| Formula | Space group | System | Theory | Remark | Result |
|---|---|---|---|---|---|
| barium strontium oxide (Ba5SrO6) | C2/m, no. 12 | Li_Sr | ML-r²SCAN with HSE06 band edges | further charges may be stable | transition level above valence band (0/-1) 0.50 eV |
| Ca-Hf-Rh compound CaHf4Rh5 | P63/m, no. 176 | - | ML-r²SCAN, quasi-harmonic to first order | - | mean linear thermal expansion at 300 K by r2SCAN 9.1 10⁻⁶/K |
| elemental magnesium | Fm-3m, no. 225 | isolated Pt impurity | ML-DFT (r2SCAN) | - | heat of solution from its element -1.88 eV |
| Ba2SiC4N8 | I-42m, no. 121 | - | ML-r²SCANh | - | static dielectric constant 7.9 |
| CoGa(110) (Pm-3m) deposited on Ca4As2O(101) (I4/mmm) | - | - | ML-r²SCAN+rVV10 with HSE06 band edges | this method failed a lab check | electron barrier 0.85 eV |
| Pt2Sn3 on H-terminated diamond(111) | - | - | ML-DFT (r2SCAN) | - | interface energy -0.25 J/m² |
| Y4NbAl3NiPt2 | Cm | - | ML-DFT (r2SCAN) | - | phonon-limited resistivity at 300 K 80 μΩ cm |
| Sn-Li compound Sn7Li | I4/mmm, no. 139 | Li_Sn + Sn_Li antisite pair, charge: 0 | ML-DFT (r2SCAN) | - | energy to exchange two nearby atoms 0.40 eV |
| Y3ScS6 | R3 | - | ML-HSEsol | - | static dielectric constant 14.9 |
| gadolinium telluride (Gd3Te4) | C2/m, no. 12 | - | ML-DFT (PBEsol) | - | shear modulus 23.9 GPa |
| amorphous As17Sb8S63Se12 | - | - | ML-hybrid DFT (HSE06) | a learned potential made the glass | predicted gap without tail states 2.35 eV |
| amorphous Si0.9Mg0.1O1.16N0.5 on 4H-SiC | - | - | ML-r²SCAN with hybrid band edges | a learned potential made the glass; this method failed a lab check | electron barrier 2.35 eV |
| vanadium gallium bismuth phosphide (VGa15Bi8P8) | C2, no. 5 | - | ML-r²SCAN+rVV10 | - | predicted band gap 0.09 eV |
| Li3AmS3 | R-3 | - | ML-r²SCAN+rVV10 | - | predicted band gap 0.21 eV |
| Be3Al2Cr6Se15 | Fd-3m | - | ML-DFT (r2SCAN) | - | hole mass 2.29 m_e |
| Ni12Te11 | P-43m | - | ML-r²SCAN+rVV10 | - | plasma frequency 2.76 eV |
| potassium lithium ruthenium oxide (KLi3Ru2O6) | Cmmm, no. 65 | - | ML-hybrid DFT (HSE06) | - | predicted band gap 1.92 eV |
| GaSb/In0.8125Al0.1875As0.5625P0.4375 on GaSb(001) | - | - | ML-HSE06 + SOC | this method failed a lab check | hole barrier from the first layer into the second 0.69 eV |
| manganese cobalt arsenide (MnCoAs) | F-43m, no. 216 | - | ML-DFT (r2SCAN) | - | formation energy -0.25 eV per atom |
| GaN/a-Si0.9Sc0.1O1.95 interface | - | - | ML-r²SCAN with hybrid band edges | a learned potential made the glass; this method failed a lab check | electron barrier 4.01 eV |
| LiMg2AlS4 | I-42m | Li and Mg on each other's sites, charge: 0 | ML-DFT (r2SCAN) | - | energy to exchange two nearby atoms 0.56 eV |
| CsP4O6I | P6/mmm, no. 191 | - | ML-r²SCAN+rVV10 | - | electron effective mass 0.69 electron masses |
| GaSc gate electrode on a-Al2O3 | - | - | ML-DFT (r2SCAN) | a learned potential made the glass | unrelaxed work of separation 2.82 J/m² |
| Y3Co gate electrode on a-Al2O3 | - | - | ML-DFT (r2SCAN) | a learned potential made the glass | unrelaxed work of separation 3.55 J/m² |